Estimates, from a fitted model

For each compound: ML-estimated elastic constant C44 [GPa]; ML-estimated Young's modulus E [GPa]; ML-estimated bulk modulus [gigapascals]; ML-estimated formation enthalpy [eV atom⁻¹]
nickel silver iodide NiAgI3, 6.3 25 21 -0.32
calcium iridium germanide Ca3Ir4Ge16, 31.4 100 100 -0.39
K2SiCl6, 8.7 18 14 -1.83
bismuth lanthanum telluride Bi1.8La0.2Te3, 26.1 49 37 -0.30
Ti0.66W0.34 intermetallic, 42.4 120 150 -0.02
Sn0.87Cd0.13 intermetallic, 16.9 41 49 -0.03
La21Mn8Si7C12, 37.5 90 71 -0.54
rubidium silver bismuth bromide Rb2AgBiBr6 (Fm-3m, cubic), 7.6 22 24 -1.22
I1.4Pt2.6, 15.8 49 58 -0.02
Cu0.95Au0.05 intermetallic, 74 130 150 -0.01
TmTi2SF9, 19.0 63 51 -3.54
Be0.97Pt0.03 intermetallic, 141 270 140 -0.09
PbMg0.29Nb0.71O3, 65 130 100 -2.29
Gd0.99Y0.01Cl3, 14.9 43 39 -2.62
calcium iron oxide Ca3Fe2O6, 60 150 140 -2.61
YMn2B2C, 100 260 160 -0.51